{"compound": "intermetallic NdY5Ni", "space_group": "No. 63", "system": "(130) surface", "method": "an ML model of the study of adsorption in HSE06+D4 (starting from r2SCAN's structures)", "adsorption energy of OH by HSE06+D4 [eV]": -2.89}
{"compound": "intermetallic ZrPt2Al5", "space_group": "No. 139", "system": "(301) surface", "method": "ML-RPBE", "adsorption energy of H by RPBE [eV]": -0.40}
{"compound": "Ni8Si (nickel silicide)", "space_group": "No. 139", "system": "(110) surface", "method": "an ML model of the study of adsorption in HSE06+D4 (starting from r2SCAN's structures)", "adsorption energy of H by HSE06+D4 [eV]": -0.85}
{"compound": "platinum silicide (PtSi)", "space_group": "No. 194", "system": "(10-10) surface", "method": "ML-RPBE", "adsorption energy of H by RPBE [eV]": -0.47}
{"compound": "YHf2N3 (yttrium hafnium nitride)", "space_group": "No. 71", "system": "(001) surface", "method": "ML-RPBE", "adsorption energy of OH by RPBE [eV]": -1.87}
{"compound": "Y2U3Ni4Pd6", "space_group": "Cmmm", "system": "(010) surface", "method": "ML-r2SCAN meta-GGA", "adsorption energy of H by r2SCAN [eV]": -0.58}
{"compound": "Ba3Ta5O15 (barium tantalum oxide)", "space_group": "No. 127", "system": "(100) surface", "method": "ML-r2SCAN meta-GGA", "adsorption energy of H by r2SCAN [eV]": -0.68}
{"compound": "intermetallic KPtBi", "space_group": "No. 139", "system": "(213) surface", "method": "an ML model of the study of adsorption in HSE06 (starting from r2SCAN's structures)", "adsorption energy of H by HSE06 [eV]": -0.28}
{"compound": "ordered Mg0.75Hg0.25Te", "space_group": "No. 215", "system": "(100) surface", "method": "ML-RPBE", "adsorption energy of H by RPBE [eV]": 1.24}
{"compound": "intermetallic La4CoSn2", "space_group": "No. 122", "system": "(110) surface", "method": "ML-r2SCAN meta-GGA", "adsorption energy of H by r2SCAN [eV]": -0.96}
{"compound": "Ge3Pt6HgZn2", "space_group": "No. 123", "system": "(103) surface", "method": "ML-BEEF-vdW, on RPBE's structures", "adsorption energy of H by BEEF-vdW [eV]": -0.22}
{"compound": "MnSc2Se2O2", "space_group": "No. 8", "system": "(010) surface", "method": "ML-RPBE", "adsorption energy of H by RPBE [eV]": 0.56}
{"compound": "TiVBr6 (titanium vanadium bromide)", "space_group": "No. 43", "system": "(110) surface", "method": "an ML model of the study of adsorption in HSE06 (starting from r2SCAN's structures)", "adsorption energy of CO by HSE06 [eV]": -0.37}
{"compound": "intermetallic MgCo4Sn6", "space_group": "No. 121", "system": "(102) surface", "method": "ML-RPBE", "adsorption energy of H by RPBE [eV]": -0.43}
{"compound": "intermetallic Hf2Zr2Ti3", "space_group": "No. 12", "system": "(010) surface", "method": "ML-RPBE", "adsorption energy of Cl by RPBE [eV]": -2.62}
{"compound": "ordered Ba0.875Sr0.125MnN3", "space_group": "No. 46", "system": "(110) surface", "method": "ML-RPBE", "adsorption energy of O by RPBE [eV]": 0.23}